Estimated by a model fitted to DFT

Within ML-estimated r²SCAN+rVV10, nickel monoboride (111) with a Hf5Al3N(0001) overlayer is found to have an interfacial work of separation of 3.75 J/m^2. rhenium(0001) with a cobalt aluminide (110) overlayer was studied in ML-estimated r²SCAN+rVV10, where its interfacial work of separation equals 4.69 J/m^2. Im-3m Nb(110) on I4/mcm Ta5Ge3(110) was studied in ML-estimated r²SCAN+rVV10, where its interfacial work of separation equals 4.39 J/m^2. RbNdSe2(0001) with a titanium digermanide (010) overlayer was studied in ML-estimated r²SCAN+rVV10 (remark: this method failed a lab check: work of separation), where its interfacial work of separation equals 0.35 J/m^2. Within ML-estimated r²SCAN+rVV10, antifluorite-type sodium oxide (110) with an aluminum(111) overlayer (remark: this method failed a lab check: a work of adhesion's change between two substrates) is found to have an interfacial work of separation of 1.41 J/m^2. Within ML-estimated r²SCAN+rVV10, Tl(0001) on OsO2(110) (rutile structure) (remark: this method has passed no lab check, and failed one on pairs that react) is found to have an interfacial work of separation of 1.37 J/m^2. Within ML-estimated r²SCAN+rVV10, Pnma PtSi(100) on P63/mmc WB2(0001) is found to have an interfacial work of separation of 4.33 J/m^2. CoPt(001) with a ScPd3(100) overlayer was studied in ML-estimated r²SCAN+rVV10, where its interfacial work of separation equals 3.64 J/m^2. Fm-3m Mg2Si(110) on Ama2 Sr2GeSe4(100) was studied in ML-estimated r²SCAN+rVV10, where its interfacial work of separation equals 0.69 J/m^2. C40-type niobium disilicide (0001) with a lithium(110) overlayer was studied in ML-estimated r²SCAN+rVV10 (remark: this method has passed no lab check, and failed one on pairs that react), where its interfacial work of separation equals 2.04 J/m^2. C2/m Hf2Te(100) on Fm-3m ScSe(100) was studied in ML-estimated r²SCAN+rVV10, where its interfacial work of separation equals 1.13 J/m^2. SmSF(001) with a Co2FeSi(110) overlayer was studied in ML-estimated r²SCAN+rVV10 (remark: this method failed a lab check: work of separation), where its interfacial work of separation equals 1.59 J/m^2. magnesium silicide (110) with a Sr2GeSe4(100) overlayer was studied in ML-estimated r²SCAN+rVV10, where its interfacial work of separation equals 0.81 J/m^2. Within ML-estimated r²SCAN+rVV10, ZrRu(100) with a copper(110) overlayer is found to have an interfacial work of separation of 3.56 J/m^2. Within ML-estimated r²SCAN+rVV10, ζ-Fe2N-type dimolybdenum carbide (101) with a titanium nitride (001) overlayer (remark: this method has passed no lab check, and failed one on pairs that react) is found to have an interfacial work of separation of 3.18 J/m^2. Within ML-estimated r²SCAN+rVV10, aluminum phosphide (100) with a titanium aluminide (110) overlayer (remark: this method failed a lab check: work of separation) is found to have an interfacial work of separation of 2.4 J/m^2.